Estimates, from a fitted model

Table. ML-estimated resistivity [μΩ cm].
Li₀.₄₁Na₀.₅₉ intermetallic: 10